Estimates, from a fitted model

# ML-estimated Debye temperature θ_D [kelvin]; ML-estimated formation energy [eV/atom]; ML-estimated mean atomic volume [Å³]; ML-estimated shear modulus [GPa]; ML-estimated melting point [K]
Mo4Rh2O 359, -0.40, 13.76, 95, 1786
Mg3Fe2Si6O18 672, -2.92, 10.62, 73, 1585
Pr5Hf2Br9 177, -1.80, 31.7, 15.1, 1286
B(CuSe)3 225, -0.21, 17.86, 22.0, 1041
Ta2HgO6 345, -2.54, 12.40, 66, 1710
Sr0.95Ca0.05Cu2GeSe4 239, -0.81, 23.7, 22.3, 1129
Ba0.92Ni4Sb4.52Si7.48 370, -0.31, 18.61, 54, 1223
Mo2.6Re2.4Si3 371, -0.36, 13.99, 125, 2297
BaCrRuAs2 257, -0.68, 21.3, 38.7, 1627
SrW2S2 256, -0.96, 20.2, 41.7, 1959
YInCu4 321, -0.31, 15.48, 51, 1239
LaP12Rh4 512, -0.73, 15.72, 95, 1669
Pd3TaTe4 (No. 215) 159, -0.42, 25.7, 16.4, 1130
Al3Sc0.9Nb0.1 581, -0.47, 17.21, 70, 1647
YSbAs (No. 129) 262, -0.98, 24.5, 35.8, 1481
YSi2Ge4Rh 351, -0.45, 18.15, 51, 1146